ML-r2SCAN+rVV10 gives TlCu2Sb4Pd2Pt (No. 187) an imaginary part of the dielectric constant due to interband transitions at 1.25 eV of 36.9.
ML-r2SCAN meta-GGA gives PdRuSi (No. 216) an imaginary part of the dielectric constant due to interband transitions at 1.25 eV of 22.9.
ML-r2SCAN meta-GGA gives Sm2Mn2In (No. 65) an imaginary part of the dielectric constant due to interband transitions at 1.25 eV of 23.9.
ML-r2SCAN meta-GGA predicts that MgIrPdGe (F-43m) has an imaginary part of the dielectric constant due to interband transitions at 1.25 eV of 13.2.
ML-r2SCAN meta-GGA gives SrHf3N4 (No. 194) an imaginary part of the dielectric constant due to interband transitions at 1.25 eV of 9.7.
ML-r2SCAN meta-GGA predicts that La3Cu2Zn (Fdd2) has an imaginary part of the dielectric constant due to interband transitions at 1.25 eV of 37.9.
ML-r2SCAN meta-GGA predicts that CuTi2S4 (No. 227) has an imaginary part of the dielectric constant due to interband transitions at 1.25 eV of 8.2.
ML-r2SCAN meta-GGA predicts that Sr2Pt4Al3Ge (No. 156) has an imaginary part of the dielectric constant due to interband transitions at 1.25 eV of 27.4.
ML-r2SCAN meta-GGA predicts that LaZr2Cu6 (C2/m) has an imaginary part of the dielectric constant due to interband transitions at 1.25 eV of 34.3.
ML-r2SCAN meta-GGA gives BaPt (No. 63) an imaginary part of the dielectric constant due to interband transitions at 1.25 eV of 13.7.
ML-r2SCAN meta-GGA gives TaRhAuGa (P4mm) an imaginary part of the dielectric constant due to interband transitions at 1.25 eV of 30.5.
ML-r2SCAN meta-GGA gives Er2Sn3Co (No. 25) an imaginary part of the dielectric constant due to interband transitions at 1.25 eV of 28.9.